{"compound": "β-Ca", "system": "dilute limit of Zn doping", "method": "ML-r²SCAN", "heat of solution from its element [eV]": 0.24}
{"compound": "antifluorite Rh₂As", "system": "(210)-oriented surface", "method": "ML-r²SCAN", "work function [eV]": 4.74}
{"compound": "Mn₄AlSi₃N₈", "space_group": "P1", "system": "neutral nitrogen monovacancy (VN), nitrogen-rich environment", "method": "ML-r²SCAN", "formation energy [eV]": 2.58}
{"compound": "a-GaAsSbTe (atomic ratio Ga:As:Sb:Te = 16:18:15:51)", "method": "an ML model of a learned potential", "density [g/cm³]": 5.48}
{"compound": "SbAlO₃", "space_group": "R3m", "method": "ML-r²SCAN", "mean electron effective mass [electron masses]": 0.49}
{"compound": "amorphous B49Al27Si24 oxide", "method": "ML-r2SCAN with HSE06's shift", "remark": "a learned potential made the glass; this method failed a lab check", "predicted Tauc gap [eV]": 7.20}
{"compound": "La₃Si₆SnRh₆", "space_group": "Cccm", "method": "ML-r²SCAN", "resistivity at 300 K [μΩ cm]": 41.5}
{"compound": "Ga₇Ag₇Bi₂Se₇S₁₀", "space_group": "I2₁2₁2₁", "method": "ML-r²SCAN", "remark": "without LO-TO splitting", "highest zone-center phonon frequency [cm⁻¹]": 347}
{"compound": "La2U2S9", "space_group": "Pmma", "method": "ML-HSE06", "predicted band gap [eV]": 0.63}
{"compound": "Ni6Ga2N", "space_group": "P4/mmm", "system": "(112) surface", "method": "ML-RPBE", "adsorption energy of H by RPBE [eV]": -0.62}
{"compound": "Li3DyP2", "space_group": "P-3m1", "system": "N on P's site", "method": "ML-r2SCAN with HSE06 band edges", "remark": "further charges may be stable; 4f levels left out", "transition level above valence band (+1/0) [eV]": 0.01}
{"compound": "Re", "space_group": "P6₃/mmc", "system": "dilute limit of Ca doping", "method": "ML-r²SCAN", "heat of solution from its element [eV]": 3.82}